According to ML-RPBE, the (0001) surface of GaZn3Nb2 (No. 164) has an OH adsorption energy using the revised PBE functional of Hammer, Hansen and Nørskov of -0.43 eV.
According to an ML model of the study of adsorption in HSE06 (starting from r2SCAN's structures), the (010) surface of Pt3Pd4Co (No. 12) has a ΔE_ads(CO) at the HSE06 level of -1.89 eV.
According to ML-RPBE, the (131) surface of HfMg5N4 (No. 12) has a COOH adsorption energy using the revised PBE functional of Hammer, Hansen and Nørskov of -1.61 eV.
According to ML-RPBE, the (11-21) surface of InNiLu (No. 189) has a carbon adsorption energy calculated with the RPBE functional of 2.36 eV.
At the ML-r2SCAN level, the (10-14) surface of Pd3Sb2 (No. 155) shows a r2SCAN-calculated oxygen adsorption energy ΔE_O of 1.43 eV.
At the ML model of the study of adsorption in HSE06+D4 (starting from r2SCAN+rVV10's structures) level, the (10-10) surface of Nb3Se4 (No. 176) shows a HSE06-D4 Ead of O of -2.48 eV.
According to ML-RPBE, the (20-1) surface of Ga2ZnY2 (No. 12) has a CO adsorption energy using the revised PBE functional of Hammer, Hansen and Nørskov of -1.04 eV.
According to ML-RPBE, the (010) surface of Zr7S12 (No. 2) has a COOH adsorption energy using the revised PBE functional of Hammer, Hansen and Nørskov of -0.50 eV.
According to an ML model of the study of adsorption in HSE06 (starting from r2SCAN+rVV10's structures), the (11-3) surface of BiCu2LiO4 (No. 10) has a ΔE_ads(CO) at the HSE06 level of -0.56 eV.
At the ML-RPBE level, the (011) surface of Yb3GeO (No. 62) shows a chlorine adsorption energy calculated with the RPBE functional of -2.90 eV.
According to an ML model of the study of adsorption in HSE06 (starting from r2SCAN's structures), the (100) surface of Sn3PtSr (No. 107) has a hydrogen adsorption energy calculated with the HSE06 hybrid functional of -0.02 eV.
According to ML-RPBE, the (110) surface of Ta2VIr (Fm-3m) has a sulfur adsorption energy calculated with the RPBE functional of -3.05 eV.
According to ML-BEEF-vdW, on RPBE's structures, the (0001) surface of La9Y2Sr (No. 166) has a BEEF-vdW hydrogen adsorption energy E_ads of -0.76 eV.
According to ML-RPBE, the (104) surface of Ga8Mn4Hf (No. 139) has a CH3 adsorption energy using the revised PBE functional of Hammer, Hansen and Nørskov of 0.66 eV.
At the ML-RPBE level, the (213) surface of AlNi4Mn3 (No. 139) shows an OH adsorption energy using the revised PBE functional of Hammer, Hansen and Nørskov of -0.67 eV.
At the ML-r2SCAN level, the (001) surface of NbTaMn (No. 42) shows a r2SCAN-calculated hydrogen adsorption energy ΔE_H of -1.00 eV.
According to an ML model of the study of adsorption in HSE06 (starting from r2SCAN's structures), the (110) surface of Sc4Ag12S13 (No. 217) has a ΔE_ads(NH3) at the HSE06 level of -1.08 eV.
At the ML-RPBE level, the (110) surface of TaCaNaKAs3 (No. 136) shows an oxygen adsorption energy calculated with the RPBE functional of 0.01 eV.
At the ML-r2SCAN level, the (100) surface of Bi5Ru2Te12 (C2/m) shows an adsorption energy of OH calculated with the r²SCAN functional of 0.53 eV.
According to ML-r2SCAN, the (310) surface of ditin trisulfide (Sn2S3) (No. 12) has a r2SCAN-calculated nitrogen adsorption energy ΔE_N of 1.74 eV.
According to an ML model of the study of adsorption in HSE06+D4 (starting from r2SCAN+rVV10's structures), the (001) surface of Ir2WGe2 (No. 139) has a HSE06-D4 Ead of S of -0.98 eV.
According to ML-BEEF-vdW, on RPBE's structures, the (100) surface of Sr5N3 (No. 12) has an adsorption energy ΔE_ads of CH3 calculated with the BEEF-vdW functional of -0.11 eV.
At the ML model of the study of adsorption in HSE06+D4 (starting from r2SCAN's structures) level, the (111) surface of columbium carbide (NbC) (No. 225) shows an adsorption energy E_ads of OH calculated using HSE06 with the D4 dispersion correction of -2.01 eV.
At the ML-r2SCAN level, the (10-10) surface of Eu4SiC3 (No. 194) shows an adsorption energy of CO calculated with the r²SCAN functional of -1.56 eV.
At the ML-r2SCAN level, the (010) surface of ordered In0.4Ga0.6As (No. 31) shows a r2SCAN-calculated hydrogen adsorption energy ΔE_H of 0.40 eV.
According to ML-RPBE, the (110) surface of In3Zr4SiN2 (No. 123) has a chlorine adsorption energy calculated with the RPBE functional of -1.78 eV.
At the ML model of the study of adsorption in HSE06+D4 (starting from r2SCAN's structures) level, the (11-21) surface of Tc2P (P-62m) shows a HSE06-D4 Ead of H of -1.09 eV.
At the ML model of the study of adsorption in HSE06 (starting from r2SCAN's structures) level, the (11-21) surface of AgPdCe (No. 189) shows a ΔE_ads(OH) at the HSE06 level of -1.88 eV.
According to an ML model of the study of adsorption in HSE06+D4 (starting from r2SCAN's structures), the (310) surface of Mn2Cr(BO3)3 (C2/c) has an adsorption energy E_ads of CO calculated using HSE06 with the D4 dispersion correction of -0.86 eV.
At the ML-RPBE level, the (01-13) surface of Pt6BaB4 (No. 164) shows a chlorine adsorption energy calculated with the RPBE functional of -1.45 eV.
At the ML-r2SCAN level, the (0001) surface of Cr3Hf2As5 (No. 166) shows a r2SCAN-calculated hydrogen adsorption energy ΔE_H of -0.44 eV.
At the ML model of the study of adsorption in HSE06 (starting from r2SCAN+rVV10's structures) level, the (201) surface of Ir5Mg3Si2 (No. 127) shows a sulfur adsorption energy calculated with the HSE06 hybrid functional of -2.20 eV.